A fitted model's guesses

According to ML-HSE, TiSrCsN3O12 [P21/c] has a predicted band gap of 4.38 eV.
According to ML-r2SCAN with HSE06 band edges, the V2Ga5/AlP(001) contact (remark: this method failed a lab check) has an electron Schottky barrier of 0.66 eV.
At the ML-HSE level, Al on Cd's site in Ca3CdSe4 [P-43m] (remark: further charges may be stable) shows an E(+1/0) - E_VBM of 3.03 eV.
According to ML-r2SCAN+rVV10, the Si3AsN3F8(11-2) surface [C2/c] has a γ_surf of 0.28 J/m2.